Machine-learning estimates, not calculations

| Crystal | Symmetry | Case | Functional | Remark | Result |
|---|---|---|---|---|---|
| 4H-SiC | - | Cl on the C sublattice paired with substitutional O on the C site at nearest-neighbour distance | ML-predicted HSE06 | - | binding energy of the complex formed via Cl_C(0) + O_C(0) → Cl_C–O_C(0) 1.25 eV |
| Hf0.5Zr0.5O2 in hafnia's polar orthorhombic form, with Hf and Zr in alternate (001) planes | - | substitutional La on the Zr site next to a single Li interstitial | ML-HSE06 | shallow levels aren't counted | transition level for -2/-3 relative to the VBM 5.54 eV |
| monoclinic HfO2 | - | complex of an extra Cr atom between lattice sites and one Ti atom in place of a host Hf atom at nearest-neighbour separation | ML-estimated HSE06 | shallow levels aren't counted | transition level for +3/+2 relative to the VBM 2.08 eV |
| cubic In2O3 | - | complex of Be in place of one In atom and P at an O site | estimated HSE06 | shallow levels aren't counted | +2/0 level below the conduction band minimum 0.24 eV |
| zinc-blende ZnSe | F-43m | P_Se-Re_Zn complex | estimated HSE06 | - | binding energy when E_F lies at mid-gap 0.88 eV |
| ceria (CeO2) | Fm-3m | carbon on the oxygen site next to substitutional yttrium on the cerium sublattice | ML-estimated HSE06 | - | energy gain upon C_O(+6) + Y_Ce(-1) → C_O–Y_Ce(+5) 1.44 eV |
| rock-salt MgO | - | Ti on the Mg site paired with interstitial Li | estimated HSE06 | shallow levels aren't counted | (+1/0) level measured from the valence band maximum 6.31 eV |
| monoclinic ZrO2 | - | Se at an O site paired with an extra, interstitial Co atom | ML-estimated HSE06 | - | Fermi-level-dependent binding energy at the host's own trapped hole's level -1.62 eV |
| α-quartz SiO2 | - | Te on O's site next to a vacancy of Si | estimated HSE06 | shallow levels aren't counted | position of the -1/-2 level above the VBM 5.66 eV |
| bulk 2H-WS2 | - | gallium replacing a sulfur atom next to a tungsten vacancy | ML-HSE06 | shallow levels aren't counted | transition level for +1/0 relative to the VBM 0.11 eV |
| β-Si3N4 | - | Sn_Si substitutional defect and one Al atom in place of a host Si atom on neighbouring sites | ML-estimated HSE06 | - | binding energy (positive if they attract) (Al_Si(0) + Sn_Si(0) → Al_Si–Sn_Si(0)) 0 eV |
| wurtzite AlN | P63mc | one Sn atom in place of a host Al atom and B at a site normally held by Al side by side | estimated HSE06 | shallow levels aren't counted | +2/+1 ionization level above the VBM 0 eV |